However they are worded, all statements below give machine-learned estimates of the named method's results, not calculations or measurements. Some random noise has been added.

The estimated r2SCAN result for the segregation energy per dopant atom of the vanadium interstitial at an interface site in the ScIr (relaxed from COD 1537629)/Si(111) stack (remark: an idealized interface) is -2.0 eV.
Applied to In on a host lattice site sitting between the Pb film and the SiGe(110) surface (remark: an idealized interface), estimated r2SCAN gives the segregation energy (dopant energy at the best interface site minus that inside the semiconductor) as -0.69 eV.
We report the estimated r2SCAN solute segregation energy (energy with the dopant at its preferred interface site less that with it in the semiconductor) for C occupying one Si site sitting between the Pt3Ga film and the Si(001) surface (remark: an idealized interface) as -0.5 eV.
Estimated r2SCAN interface segregation energy (referenced to the dopant inside the semiconductor, negative if the best interface site attracts it) for a single Pt interstitial sitting between the Tl (hcp) film and the Ge(001) surface (remark: an idealized interface): about -1.81 eV.
